ML-r²SCAN predicts that KZrBi [P4/nmm, No. 129] has a predicted E_g^SOC of 0.0 eV.
ML-r²SCAN predicts that Ca4Ni4Ga [C2/m, No. 12] has a predicted E_g^SOC of 0.0 eV.
ML-HSE gives In3Si3Sn2Se5 [P6_3/mmc, No. 194] a predicted E_g^SOC of 0.1 eV.
ML-r²SCAN gives SiPt3Sn4 [P2/m, No. 10] a predicted E_g^SOC of 0.0 eV.
ML-r2SCAN+U predicts that Rb6CuPd8Rh2F35 [P3, No. 143] has a predicted E_g^SOC of 0.5 eV.
ML-HSE gives NaGaGe2Se6 [Cc, No. 9] a predicted E_g^SOC of 2.5 eV.
ML-GW (G0W0 from r2SCAN) gives Cs2AcYO4 [Pnma, No. 62] a predicted E_g^SOC of 4.4 eV.
ML-r²SCAN predicts that Ca2FeRh3Ge4 [P-4m2, No. 115] has a predicted E_g^SOC of 0.0 eV.
ML-r²SCAN predicts that Al3Rh4Ca [P4/mmm] has a predicted E_g^SOC of 0.0 eV.
ML-r2SCAN+rVV10 gives HgYI [P-43m, No. 215] a predicted E_g^SOC of 0.0 eV.
ML-r²SCAN predicts that Ni2MnPd9 [P4/mmm, No. 123] has a predicted E_g^SOC of 0.0 eV.
ML-r2SCAN+rVV10 predicts that Cs3NpO2I4 [C2/c, No. 15] has a predicted E_g^SOC of 1.6 eV.
ML-HSE gives Sr4As2Te [Cc, No. 9] a predicted E_g^SOC of 1.9 eV.
ML-HSE predicts that CaLa3Ta3Te6 [P4/mmm, No. 123] has a predicted E_g^SOC of 0.0 eV.
ML-r²SCAN gives V2Ni3Ga [Cmmm, No. 65] a predicted E_g^SOC of 0.0 eV.
ML-r2SCAN+rVV10 predicts that NaPaPdF6 [P-1, No. 2] has a predicted E_g^SOC of 0.7 eV.
ML-r²SCAN predicts that Sc2Ta2InC2S [P4mm, No. 99] has a predicted E_g^SOC of 0.0 eV.
ML-GW (G0W0 from r2SCAN) predicts that Hf2MnP4N10 [P21] has a predicted E_g^SOC of 3.1 eV.
ML-r2SCAN+rVV10 gives RbCa2Br5 [P2_1/m, No. 11] a predicted E_g^SOC of 4.9 eV.
ML-r²SCAN gives SrNiIn2Sn [P4bm, No. 100] a predicted E_g^SOC of 0.0 eV.
ML-r2SCAN+rVV10 predicts that Ba8Ca4Ce3O18 [C2/m, No. 12] has a predicted E_g^SOC of 2.2 eV.
ML-HSE gives MgInGaHgTeSe4 [Cm, No. 8] a predicted E_g^SOC of 1.1 eV.
ML-r2SCANh predicts that Ca8PtSi15O40 [Cm, No. 8] has a predicted E_g^SOC of 3.4 eV.
ML-r²SCAN predicts that NaPdGaO4 [Imma, No. 74] has a predicted E_g^SOC of 1.6 eV.